Calculated results with some random noise added

crystal, space group, case, method, remark, result
zinc-blende BN, No. 216, "vacancy-assisted diffusion of substitutional tin on boron sites, q=-2", approximate HSE, -, migration barrier (in all three dimensions) 3.91 eV
Ge, Fd-3m, "C migration by the vacancy mechanism, diamond-cubic, on Ge's site, paired with a vacancy of Ge, charge 0", approximate r²SCAN, "The final single points moved r2SCAN's barrier by -0.16 eV, so it depends on the k-points, or on which electronic state a run finds; At the lowest form or the saddle a carrier is only weakly bound, and spreads over much of the supercell", migration barrier (in all three dimensions) 1.98 eV
4H-SiC, No. 186, "vacancy-assisted diffusion of substitutional gallium on silicon sites, q=-1, unpaired electrons: 2", approximate r²SCAN, -, migration barrier (within the (0 0 1) plane) 5.18 eV
diamond-cubic Si, No. 227, "Br_i migration, q=+1", approximate r²SCAN, "The program warned of excitonic_instability at the lowest form or on the highest hop, so an electronic state may not be the lowest; At the highest saddle the closed shell isn't the lowest electronic state; If the spin changes on the way, to 2 unpaired electrons, the barrier in r2SCAN in the smaller cell could be as low as 1.60 eV", migration barrier (in all three dimensions) 1.67 eV
bixbyite In2O3, No. 206, "vacancy-assisted diffusion of substitutional carbon on oxygen sites, q=0", approximate HSE, "r2SCAN's barrier changed by -0.36 eV from the smaller supercell to the larger, so it may not be converged in the cell's size", migration barrier (at least along [1 1 1]) 2.09 eV
zinc-blende ZnS, No. 216, "In_i migration, q=+1", approximate r²SCAN, -, migration barrier (in all three dimensions) 0.51 eV
rutile GeO2, No. 136, "vacancy-assisted diffusion of substitutional aluminum on germanium sites, q=-5", approximate HSE, "The guest and the vacancy have formal charges of one sign, so they may repel, and be kept together only by the definition", migration barrier (along [1 -1 0]) 2.4 eV
wurtzite GaN, No. 186, "vacancy-assisted diffusion of substitutional magnesium on gallium sites, q=-4", approximate r²SCAN, "The guest and the vacancy have formal charges of one sign, so they may repel, and be kept together only by the definition", migration barrier (within the (0 0 1) plane) 2.36 eV
tetragonal SrTiO3, No. 140, "Pt_i migration, q=+2", approximate r²SCAN, -, migration barrier (in all three dimensions) 3.86 eV
GaP, F-43m, "N migration by the interstitial mechanism, zinc-blende, charge -1", approximate r²SCAN, -, migration barrier (in all three dimensions) 2.12 eV
zircon-type HfSiO4, No. 141, "F_i migration, q=+1", approximate r²SCAN, -, migration barrier (along [1 0 0]) 1.33 eV
diamond-cubic C, No. 227, "Br_i migration, q=+1", approximate r²SCAN, -, migration barrier (in all three dimensions) 5.63 eV
Y2O3, Ia-3, "In migration by the interstitial mechanism, bixbyite, charge +3", approximate r²SCAN, -, migration barrier (in all three dimensions) 1.34 eV
zinc-blende ZnTe, No. 216, "vacancy-assisted diffusion of substitutional lithium on zinc sites, q=-3", approximate r²SCAN, "The guest and the vacancy have formal charges of one sign, so they may repel, and be kept together only by the definition", migration barrier (in all three dimensions) 1.25 eV
Ag, Fm-3m, "Pd migration by the vacancy mechanism, fcc, on Ag's site, paired with a vacancy of Ag", approximate r²SCAN, -, migration barrier (in all three dimensions) 1.12 eV
fcc Pt, No. 225, vacancy-assisted diffusion of substitutional manganese on platinum sites, approximate r²SCAN, "In r2SCAN the guest polarises the host, so that the supercell has 16 Bohr magnetons at the lowest form, and 8 at the saddle", migration barrier (in all three dimensions) 0.95 eV